Estimates for ideal, clean interfaces

According to ML-estimated r²SCAN+rVV10, a monoclinic Pt₃Si(111̄)/tetragonal TiGa₃(112) stack has a work of separation of 3.4 J/m². According to ML-estimated r²SCAN+rVV10, a hexagonal NdGa₂(101̄2)/orthorhombic Cu₂GeTe₃(010) stack has a work of separation of 1.7 J/m². At the ML-estimated r²SCAN+rVV10 level, P6/mmm LaGa2(0001) on Pm-3m LaZn(110) shows a work of separation of 2.5 J/m². According to ML-estimated r²SCAN+rVV10, a tetragonal AlInAs₂(100) [zincblende (110)]/orthorhombic Ag₂SO₄(011) stack has a work of separation of 1.6 J/m². At the ML-estimated r²SCAN+rVV10 level, a tetragonal Ba₂Nb₅O₉(001)/cubic C(110) stack (remark: this method failed a lab check: work of separation) shows a work of separation of 2.7 J/m². According to ML-estimated r²SCAN+rVV10, an orthorhombic YGe₃(010)/trigonal CaZn₂As₂(101̄1) stack (remark: this method failed a lab check: work of separation) has a work of separation of 1.4 J/m². At the ML-estimated r²SCAN+rVV10 level, a L12 VIr₃(100)/rhombohedral KNdS₂(101̄4) stack (remark: this method failed a lab check: work of separation) shows a work of separation of 1.8 J/m². According to ML-estimated r²SCAN+rVV10, I4/mmm La2O2Te(103) on I4/m Ga2Te5(121) has a work of separation of 0.7 J/m². At the ML-estimated r²SCAN+rVV10 level, C2/m Ni3Sn4(001) on Fm-3m ZrC(100) shows a work of separation of 1.9 J/m². According to ML-estimated r²SCAN+rVV10, P-3m1 PdTe2(0001) on P6222 NbGe2(10-11) has a work of separation of 1.5 J/m². At the ML-estimated r²SCAN+rVV10 level, an α-Mg₃Sb₂(101̄1)/monoclinic LaNbO₄(221̄) stack shows a work of separation of 1 J/m². According to ML-estimated r²SCAN+rVV10, a tetragonal TiAl₃(112)/fcc Pt(100) stack has a work of separation of 5.3 J/m².